Machine-learning estimates, not calculations

{"formula": "baddeleyite-type hafnium oxide", "case": "W_Hf-Li_i", "xc": "ML-HSE06", "remark": "shallow levels aren't counted", "(3+/2+) CTL above the VBM [eV]": 2.63}
{"formula": "α-alumina", "case": "La_Al-Be_i", "xc": "ML-estimated HSE06", "remark": "shallow levels aren't counted", "(0/-) CTL above the VBM [eV]": 8.04}
{"formula": "IGZO", "sg": "P2/m, no. 10", "case": "Ag_Zn-F_i, an ordered alloy", "xc": "surrogate HSE06", "remark": "shallow levels aren't counted", "(+/0) CTL above the VBM [eV]": 0.24}
{"formula": "wurtzite GaN", "sg": "P63mc", "case": "C on N's site next to Y on Ga's site", "xc": "surrogate HSE06", "remark": "shallow levels aren't counted", "(5+/3+) CTL above the VBM [eV]": 0.03}
{"formula": "low quartz (silica)", "case": "As_Si-Cu_i", "xc": "ML-HSE06", "remark": "shallow levels aren't counted", "(0/2-) CTL above the VBM [eV]": 6.82}
{"formula": "wurtzite AlN", "sg": "P63mc", "case": "Fe on Al's site next to Ti on Al's site", "xc": "ML-HSE06", "remark": "shallow levels aren't counted", "(0/-) CTL above the VBM [eV]": 4.06}
{"formula": "silicon", "case": "F_i-Li_i", "xc": "surrogate HSE06", "remark": "shallow levels aren't counted", "(2+/0) CTL above the VBM [eV]": 0.29}
{"formula": "zinc-blende SiGe", "case": "P_Ge-Li_i, an ordered alloy", "xc": "surrogate HSE06", "remark": "shallow levels aren't counted", "(2+/0) CTL above the VBM [eV]": 0.79}
{"formula": "zinc-blende silicon carbide", "case": "S_C-Co_i", "xc": "surrogate HSE06", "remark": "shallow levels aren't counted", "(3+/2+) CTL above the VBM [eV]": 1.8}
{"formula": "magnesium oxide", "case": "B_Mg-Re_Mg", "xc": "ML-predicted HSE06", "remark": "shallow levels aren't counted", "(4+/3+) CTL above the VBM [eV]": 1.93}
{"formula": "gallium arsenide", "case": "Cl_As-Fe_i", "xc": "ML-estimated HSE06", "remark": "shallow levels aren't counted", "(2+/+) CTL above the VBM [eV]": 0.85}
{"formula": "rutile TiO2", "sg": "P42/mnm", "case": "C on O's site next to Nb on Ti's site", "xc": "surrogate HSE06", "remark": "shallow levels aren't counted", "(7+/5+) CTL above the VBM [eV]": 2.04}
{"formula": "hexagonal boron nitride", "case": "Cl_N-Ta_B", "xc": "ML-estimated HSE06", "remark": "shallow levels aren't counted", "(2+/+) CTL above the VBM [eV]": 2.37}
{"formula": "rutile SnO2", "sg": "P42/mnm", "case": "Te on O's site next to interstitial Be", "xc": "estimated HSE06", "remark": "shallow levels aren't counted", "(6+/4+) CTL above the VBM [eV]": 0.17}
{"formula": "2H-molybdenum disulfide", "sg": "P63/mmc, no. 194", "case": "O_S-Zn_Mo", "xc": "ML-predicted HSE06", "remark": "shallow levels aren't counted", "(2-/3-) CTL above the VBM [eV]": 1.15}
{"formula": "cubic boron arsenide", "sg": "F-43m, no. 216", "case": "C_i-F_i", "xc": "estimated HSE06", "remark": "shallow levels aren't counted", "(+/-) CTL above the VBM [eV]": 0.88}